Estimated by a model fitted to DFT

{"formula": "zinc-blende AlAs", "sg": "F-43m", "case": "nearest-neighbor pair of Mg in place of one Al atom and a C_Al substitution", "xc": "ML-estimated HSE06", "remark": "shallow levels aren't counted", "ε(0/-2) − E_V [eV]": 1.96}